Machine-learning estimates for real and hypothetical materials (not first-principles results).

the SrHfO3/AgNbO3 heterojunction grown on LaLuO3(001) was studied in an ML model of a dielectric-dependent hybrid + spin-orbit coupling (remark: this method failed a lab check), where its valence band lineup (SrHfO3 measured from AgNbO3) equals -1.17 eV.
the β-Ga1.5Al0.5O3/β-In0.5Al1.5O3 heterojunction grown on β-Al1.25Ga0.75O3(010) was studied in an ML model of a dielectric-dependent hybrid + spin-orbit coupling (remark: this method failed a lab check), where its valence band lineup (β-Al0.5Ga1.5O3 measured from β-Al1.5In0.5O3) equals 0.28 eV.
Within an ML model of a dielectric-dependent hybrid + spin-orbit coupling, the β-Ga2O3/β-In0.5Al0.5GaO3 heterojunction grown on β-Al1.25In0.5Ga0.25O3(010) (remark: this method failed a lab check) is found to have a valence band lineup (β-Ga2O3 measured from β-Al0.5In0.5GaO3) of -0.21 eV.
the SrSnO3/KSb0.75Ta0.25O3 heterojunction grown on SrTiO3(001) was studied in an ML model of a dielectric-dependent hybrid + spin-orbit coupling (remark: this method failed a lab check), where its valence band lineup (SrSnO3 measured from KTa0.25Sb0.75O3) equals 0.01 eV.
the β-AlGa0.75In0.25O3/β-Ga0.5Al1.5O3 heterojunction grown on β-Al1.5In0.5O3(001) was studied in an ML model of a dielectric-dependent hybrid + spin-orbit coupling (remark: this method failed a lab check), where its valence band lineup (β-AlIn0.25Ga0.75O3 measured from β-Al1.5Ga0.5O3) equals 0.16 eV.
the Ba0.5Pb0.5Sn0.75Ti0.25O3/KTaO3 heterojunction grown on SrTiO3(001) was studied in an ML model of a dielectric-dependent hybrid + spin-orbit coupling (remark: this method failed a lab check), where its valence band lineup (Ba0.5Pb0.5Sn0.75Ti0.25O3 measured from KTaO3) equals 0.67 eV.
Within an ML model of a dielectric-dependent hybrid + spin-orbit coupling, the KSb0.5Ta0.5O3/Sr0.5Ba0.5TiO3 heterojunction grown on Sr0.5Ca0.5HfO3(001) (remark: this method failed a lab check) is found to have a valence band lineup (KTa0.5Sb0.5O3 measured from Ba0.5Sr0.5TiO3) of -0.70 eV.
Within an ML model of a dielectric-dependent hybrid + spin-orbit coupling, the CaHfO3/YScO3 heterojunction grown on SrSnO3(001) (remark: this method failed a lab check) is found to have a valence band lineup (CaHfO3 measured from YScO3) of -0.59 eV.
Within an ML model of a dielectric-dependent hybrid + spin-orbit coupling, the KTaO3/BiSc0.75Al0.25O3 heterojunction grown on BaSnO3(001) (remark: this method failed a lab check) is found to have a valence band lineup (KTaO3 measured from BiAl0.25Sc0.75O3) of -0.51 eV.
the Na0.5K0.5NbO3/NaSb0.25Nb0.75O3 heterojunction grown on LaScO3(001) was studied in an ML model of a dielectric-dependent hybrid + spin-orbit coupling (remark: this method failed a lab check), where its valence band lineup (K0.5Na0.5NbO3 measured from NaNb0.75Sb0.25O3) equals 0.23 eV.
Within an ML model of a dielectric-dependent hybrid + spin-orbit coupling, NaNbO3/K0.5Ag0.5Ta0.25Nb0.75O3 on CaZr0.75Ti0.25O3(001) (remark: this method failed a lab check) is found to have a valence band lineup (NaNbO3 measured from K0.5Ag0.5Ta0.25Nb0.75O3) of -0.31 eV.
NaNbO3/AgTaO3 on LaScO3(001) was studied in an ML model of a dielectric-dependent hybrid + spin-orbit coupling (remark: this method failed a lab check), where its valence band lineup (NaNbO3 measured from AgTaO3) equals -0.33 eV.
the BaGe0.5Ti0.5O3/NaTaO3 heterojunction grown on Ba0.5Pb0.5Zr0.5Ge0.5O3(001) was studied in an ML model of a dielectric-dependent hybrid + spin-orbit coupling (remark: this method failed a lab check), where its valence band lineup (BaTi0.5Ge0.5O3 measured from NaTaO3) equals 0.24 eV.
the KTaO3/Ca0.5Pb0.5TiO3 heterojunction grown on SrZr0.75Ti0.25O3(001) was studied in an ML model of a dielectric-dependent hybrid + spin-orbit coupling (remark: this method failed a lab check), where its valence band lineup (KTaO3 measured from Pb0.5Ca0.5TiO3) equals -1.02 eV.
PbSnO3/BiScO3 on LaInO3(001) was studied in an ML model of a dielectric-dependent hybrid + spin-orbit coupling (remark: this method failed a lab check), where its valence band lineup (PbSnO3 measured from BiScO3) equals -0.13 eV.
the PbTiO3/BiSc0.75Al0.25O3 heterojunction grown on AgNbO3(001) was studied in an ML model of a dielectric-dependent hybrid + spin-orbit coupling (remark: this method failed a lab check), where its valence band lineup (PbTiO3 measured from BiAl0.25Sc0.75O3) equals 0.13 eV.